# Predictions of a model fitted to DFT for materials that may not exist

Formula	Space group	Case	Method	Remark	Result
monoclinic KRbGaAgF6	P21/c, No. 14	-	ML-DFT (r2SCAN)	-	valence-band hole effective mass 13.0 m0
cubic Sr2GaTiO6	Fm-3m, No. 225	Sr and Ga on each other's sites, charge: 0	ML-DFT (r2SCAN)	-	antisite pair formation energy (nearby sites) 4.09 eV
monoclinic chromium thiophosphate (CrPS4)	C2/m, No. 12	(40-1) surface plane, from the bulk band edges	ML-hybrid DFT (HSE06)	-	ionization potential (IP) 6.60 eV
trigonal TeMoW6Se4S12	P3m1, No. 156	-	ML-hybrid DFT (HSE06)	-	ε_∞ 10.6
β-Ga2O3–β-Al0.5In0.5GaO3 heterointerface, strained to β-Ga2O3 (001)	-	-	an ML model of a dielectric-dependent hybrid + spin-orbit coupling	this method failed a lab check	conduction-band offset (second layer minus the first layer) -0.04 eV
MgLu2S4	P4122	temperature: 300	ML-r2SCAN+rVV10	-	κ_L (avg., isotopically pure, 300 K, r2SCAN-BTE) 7.2 W m-1 K-1
amorphous Zn0.46Al0.36Sn0.18O1.36	-	-	ML-r2SCAN+rVV10	a learned potential made the glass	mass per unit volume 4.95 g/cm3
monoclinic Mn(BrO3)2	P21, No. 4	-	ML-r2SCAN+U	-	E_f -0.36 eV/atom
orthorhombic Cs3AgCu2Te2S	Cmcm, No. 63	-	ML-hybrid DFT (HSE06)	-	predicted energy gap 2.46 eV
triclinic Sr5Al3SnBiTe12	P-1, No. 2	-	ML-r2SCAN+rVV10	-	valence-band hole effective mass 1.67 m0
barium zinc fluoride (110) on a silicon(110) substrate	-	-	ML-r2SCAN+rVV10	this method failed a lab check	W_sep 1.32 J/m²
triclinic C4H16Br2CuN4O8	P-1, No. 2	-	ML-r2SCAN+rVV10	-	valence-band hole effective mass 18.9 m0
orthorhombic Cs4PdTe2I2	Cmmm, No. 65	-	ML-DFT (r2SCAN)	-	r2SCAN-calculated ε_inf 4.73
Mn9V9CN2	Fd-3m	-	ML-DFT-PBEsol	-	bulk modulus B 270 GPa
CaMg2 on GaN(0001)	-	-	ML-DFT (r2SCAN)	-	specific interfacial energy 0.35 J/m²
tetragonal TmAu2Pt2	I4/mmm, No. 139	(103) surface plane	ML-DFT (r2SCAN)	-	electron work function 4.50 eV
Fd-3m ZnRh2O4(100) on P42/mnm MgF2(110)	-	-	ML-r2SCAN+rVV10	this method failed a lab check	W_sep 1.19 J/m²
amorphous Ga17Si26Ge11S46	-	-	an ML model of a learned potential	-	density (d) 2.86 g/cm3
monoclinic Li2AcAlO4	C2/m, No. 12	-	ML-DFT (r2SCAN)	-	valence-band hole effective mass 2.13 m0
hexagonal Ti6ZnSb2	P-62m, No. 189	-	ML-DFT (r2SCAN)	-	predicted energy gap 0.00 eV
Cu(001) on Sr-ended SrZrO3(010) (orthorhombic perovskite structure)	-	-	ML-r2SCAN+rVV10 with HSE06 band edges	-	n-type barrier height 1.88 eV
monoclinic K2PdTe2	P21/c, No. 14	-	ML-r2SCAN and r2SCAN+rVV10	-	static relative permittivity 10.7
amorphous silicon yttrium oxynitride (Si0.91Y0.09O0.977N0.652)	-	-	ML-hybrid DFT (HSE06)	a learned potential made the glass	predicted bandgap energy with band tails included 4.45 eV
Hf2ZrSiO8	I-4	-	ML-DFT (r2SCAN)	-	E_f -3.58 eV/atom
tin diselenide (0001) on a rubidium hydride (100) substrate	-	-	ML-r2SCAN+rVV10	this method failed a lab check	W_sep 0.26 J/m²
amorphous Ti40Nb30Si25Ta5 oxide	-	-	ML-r2SCAN with HSE06's shift	a learned potential made the glass; this method failed a lab check	predicted E_g (Tauc) 4.27 eV
monoclinic Cd3SbP	P21/c, No. 14	-	ML-r2SCAN+rVV10	-	valence-band hole effective mass 0.302 m0
amorphous gallium scandium tantalum aluminum oxynitride (Ga0.63Sc0.22Ta0.11Al0.04O1.073N0.358)	-	-	ML-r2SCAN+rVV10	a learned potential made the glass	Young modulus 126 GPa
trigonal Li3YAl2Se3O3	P3m1, No. 156	-	ML-r2SCAN+rVV10	-	E_f -2.24 eV/atom
tetragonal scandium niobate (ScNbO4)	I41/a, No. 88	copper-on-scandium substitution	ML-r2SCAN with HSE06 band edges	further charges may be stable	trap level E_t − E_v (0/−1) 1.77 eV
amorphous SiO2/HfO2 with an oxide layer of 75% Ba and 25% Sn	-	-	ML-DFT (r2SCAN)	a learned potential made the glass; this method failed a lab check; the HfO2 is largely crystalline	threshold voltage shift -1.099 V
double perovskite strontium copper tellurate	-	(001) surface plane, from the bulk band edges	ML-hybrid DFT (HSE06)	-	ionization potential (IP) 4.62 eV